Crystal  Space group  Theory  F_vib including zero-point energy at 50 K [meV/atom]
BaY2O4  Cmc21  ML-r²SCAN+U  51
YLiGeO4  Pnma, #62  ML-DFT-r2SCAN  67
Co2LaGe2  I4/mmm, #139  ML-DFT-r2SCAN  31
Sr2V2O7  C2/m  ML-DFT-r2SCAN  67
SnZr2Se5  Cm, #8  ML-r²SCAN+rVV10  24
InSr3As3  Cmce, #64  ML-r²SCAN+rVV10  21
ZnGaCuP4Ru2  P1, #1  ML-DFT-r2SCAN  44
Zn2Ca2O2TeSe  P3m1, #156  ML-DFT-r2SCAN  39
Al8TiSc  C2/m, #12  ML-DFT-r2SCAN  46
Hf2Rb5F13  C2/m, #12  ML-DFT-r2SCAN  39
Ba2NaIO6  P21/c, #14  ML-DFT-r2SCAN  58
CaPbTeO6  P312  ML-DFT-r2SCAN  66
LiV2Ga4  I4/mmm  ML-DFT-r2SCAN  37
Sr4Bi4As3HSe3O13  R3  ML-DFT-r2SCAN  57
MnHf7B6N5  P63/mmc, #194  ML-DFT-r2SCAN  76
Sc2EuCl8  P2/c, #13  ML-r²SCAN+rVV10  31
Dy3Zr3Mo2I3O16  Pc  ML-DFT-r2SCAN  60
EuKGeSe4  P21, #4  ML-DFT-r2SCAN  22
BiNaSe2  R-3m, #166  ML-r²SCAN+rVV10  19
InZnCuO4  F-43m, #216  ML-DFT-r2SCAN  63
CrNaTeF2  P4/mmm, #123  ML-DFT-r2SCAN  38
Rb4Ga3Ge3O12Br  P-43n  ML-DFT-r2SCAN  60
LiFe2Mg6  P1  ML-r²SCAN+U  39
AgAsS3  Cmcm, #63  ML-DFT-r2SCAN  33
MgBa2O3  Immm, #71  ML-DFT-r2SCAN  45
La2CdTe4  F222  ML-r²SCAN+rVV10  16
ZnZrF6  Fm-3m, #225  ML-r²SCAN+U  47
Pu7SnO16  Immm  ML-DFT-r2SCAN  56
Ca5Br3O12F  P63/m, #176  ML-DFT-r2SCAN  61
PtMgLa  Pnma, #62  ML-DFT-r2SCAN  22
Be2Sn2SbAs3  C2  ML-r²SCAN+rVV10  42
TeAs3P3S11  P21/c, #14  ML-DFT-r2SCAN  44